{"formula": "Cu2ZnInS4", "sg": "I-42m", "xc": "ML-r²SCAN", "shear modulus of elasticity [GPa]": 26.0}
{"formula": "Be7BO7N", "sg": "P3m1", "case": "(01-12)-oriented surface", "xc": "ML-r²SCAN", "VBM depth below vacuum [eV]": 5.95}
{"formula": "trigonal CaMg2N2(0001) covered by tetragonal CoPt(100)", "xc": "ML-r²SCAN+rVV10", "remark": "this method failed a lab check", "ideal work of separation (W_sep) [J m⁻²]": 1.98}
{"formula": "Zn3Mg/HfSiO4", "xc": "ML-r²SCAN", "remark": "a learned potential made the glass", "work per unit area to separate the interface without relaxation [J m⁻²]": 1.12}
{"formula": "Ge40Sn10Si6Te44 glass", "xc": "ML-r²SCAN+rVV10", "remark": "a learned potential made the glass", "formation energy E_f [eV atom⁻¹]": 0.04}
{"formula": "a-SiO2/(Ac,Ti)Ox/a-HfO2 (interlayer with Ac:Ti = 50:50 and 10.9×10¹⁴ cations cm⁻²)", "xc": "ML-r²SCAN", "remark": "a learned potential made the glass; this method failed a lab check; the HfO2 is largely crystalline", "ΔVth [V]": -0.376}
{"formula": "CaCo35Zn22Ge6", "sg": "Cmmm", "case": "(0 0 1)-oriented surface", "xc": "an ML model of the study of adsorption in HSE06+D4 (starting from r²SCAN's structures)", "HSE06-D4 adsorption energy of OH [eV]": -0.96}
{"formula": "Ca2H3I", "sg": "P-3m1", "xc": "ML-r²SCAN+rVV10", "heat of formation [eV atom⁻¹]": -0.97}
{"formula": "cubic CuI(110) covered by cubic BAs(110)", "xc": "ML-r²SCAN+rVV10", "remark": "this method failed a lab check", "ideal work of separation (W_sep) [J m⁻²]": 0.61}
{"formula": "F-43m ZnS(111)A on Cmc21 Si2N2O(010)", "xc": "ML-r²SCAN+rVV10 with HSE06 band edges", "hole barrier from the film into the substrate [eV]": 0.41}
{"formula": "BaMg2As2", "sg": "P-3m1", "case": "Cu on Ba's site, in the growth that favours it most", "xc": "ML-r²SCAN+rVV10 with HSE06 band edges", "remark": "further charges may be stable", "defect formation energy with EF halfway between the VBM and CBM [eV]": 1.44}
{"formula": "ScPuO5", "sg": "C2/c", "xc": "ML-r²SCAN", "estimated Eg [eV]": 1.51}
{"formula": "BaAgScSe3", "sg": "P21/m", "case": "Tc at the Sc position", "xc": "ML-HSE06", "remark": "further charges may be stable", "ε(-1/0) − Ev [eV]": 0.86}
{"formula": "Ho5Ni2Bi", "sg": "I4/mcm", "xc": "ML-r²SCAN", "plasma frequency [eV]": 2.12}
{"formula": "BeZnO2", "sg": "I-42d", "xc": "ML-HSE06 with spin-orbit coupling where it matters, over all directions", "me* [m0]": 0.39}
{"formula": "Sr2CaPt", "sg": "Pnma", "xc": "ML-r²SCAN", "heat of formation [eV atom⁻¹]": -0.57}
{"formula": "silver aluminium telluride", "sg": "I-42d", "xc": "ML-HSEsol", "static εr": 8.9}
{"formula": "Sr3Ga3Si2SbO14", "sg": "P321", "case": "(21-31) surface", "xc": "ML-r²SCAN", "surface energy σ [J m⁻²]": 1.27}
{"formula": "In0.125Ga0.875As0.6875Sb0.3125/InxAl1−xAs (x = 0.625) grown on InP(001)", "xc": "ML-HSE06 with spin–orbit coupling", "remark": "this method failed a lab check", "hole barrier from the first layer into the second layer [eV]": 0.48}
{"formula": "61.1SiO2-15.9Sc2O3-11.5Nb2O5-11.5MgO glass (mol%)", "xc": "ML-r²SCAN+rVV10", "remark": "a learned potential made the glass", "Young's modulus of elasticity [GPa]": 82}
{"formula": "Ca3NiRu2Sn3", "sg": "P-62m", "xc": "ML-HSE06", "estimated Eg [eV]": 0.00}
{"formula": "MoMgO3", "sg": "R-3", "case": "Mg and Mo on each other's sites, charge: 0", "xc": "ML-r²SCAN+rVV10", "energy cost of swapping two nearby atoms [eV]": 1.56}
{"formula": "Ba2PtAmO6", "sg": "C2/m", "xc": "ML-r²SCAN", "static εr": 23.6}
{"formula": "Ba2YVO6", "sg": "Fm-3m", "xc": "ML-r²SCAN+U", "me* [m0]": 0.96}